Machine-learning estimates, not calculations

When C on O's site next to interstitial Cl in monoclinic ZrO2 is calculated with ML-HSE06 (remark: shallow levels aren't counted), the ε(+3/+1) referenced to the valence band edge is 2.82 eV.

We ran ML-HSE06 on a Sc atom occupying a Si site beside Hf replacing a Si atom in α-quartz SiO2 (remark: shallow levels aren't counted) and found that its position of the 0/-1 level above the VBM is 1.92 eV.

When the first-neighbour pair formed by the Cu interstitial and the K_i defect in bixbyite In2O3 is calculated with ML-HSE06 (remark: shallow levels aren't counted), the energy of the +3/+2 transition above the valence band top is 1.05 eV.

We ran ML-estimated HSE06 on a single Cr interstitial as a nearest neighbour of an extra Mn atom between lattice sites in 4H-SiC (remark: shallow levels aren't counted) and found that its thermodynamic charge transition level (0/-1) from the valence band is 3.05 eV.

We ran estimated HSE06 on the Ge_Ce-Cr_i complex in ceria (CeO2) (space group Fm-3m) (remark: shallow levels aren't counted) and found that its energy of the +3/+2 transition above the valence band top is 1.9 eV.

We ran ML-estimated HSE06 on a Cu_i interstitial beside sodium replacing a hafnium atom in monoclinic HfO2 (remark: shallow levels aren't counted) and found that its transition level above valence band (-1/-2) is 3.31 eV.

We ran ML-predicted HSE06 on Be on Al's site next to N on Al's site in wurtzite AlN (space group P63mc) (remark: shallow levels aren't counted) and found that its position of the +2/+1 level above the VBM is 0.1 eV.

We ran ML-predicted HSE06 on Si on O's site next to W on Y's site in bixbyite Y2O3 (remark: shallow levels aren't counted) and found that its thermodynamic charge transition level (-1/-2) from the valence band is 5.06 eV.

We ran ML-estimated HSE06 on the F-on-N substitution paired with a single Sc atom replacing B at nearest-neighbour distance in BN (space group F-43m) (remark: shallow levels aren't counted) and found that its E(0/-1) − E_VBM is 5.11 eV.

We ran ML-predicted HSE06 on chlorine at an arsenic site paired with a cobalt atom at an interstitial site in zinc-blende GaAs (remark: shallow levels aren't counted) and found that its +1/-1 thermodynamic level (from VBM) is 1.34 eV.

When As on Te's site next to C on Te's site in zinc-blende CdTe is calculated with ML-predicted HSE06 (remark: shallow levels aren't counted), the thermodynamic -1/-3 level above the valence band is 0.86 eV.

We ran estimated HSE06 on Ca on the La site next to Zn substituting for La in hexagonal La2O3 (remark: shallow levels aren't counted) and found that its transition level for -1/-2 relative to the VBM is 1.04 eV.

We ran ML-estimated HSE06 on a complex of the Ta_Al substitutional defect and substitutional Ta on the Al site at nearest-neighbour separation in corundum (Al2O3) (remark: shallow levels aren't counted) and found that its 0/-1 ionization level above the VBM is 6.91 eV.

We ran ML-predicted HSE06 on substitutional Y on the Hf sublattice beside Cu substituting for Si in HfSiO4 (space group I41/amd) (remark: shallow levels aren't counted) and found that its thermodynamic 0/-1 level above the valence band is 0.89 eV.

When In on W's site next to O on Se's site in 2H-WSe2 is calculated with ML-predicted HSE06 (remark: shallow levels aren't counted), the thermodynamic -1/-2 level above the valence band is 0.61 eV.

When the Mo-on-Be substitution and a single N atom replacing O on neighbouring sites in wurtzite BeO (space group P63mc) is calculated with ML-predicted HSE06 (remark: shallow levels aren't counted), the ε(-1/-3) − E_V is 8.81 eV.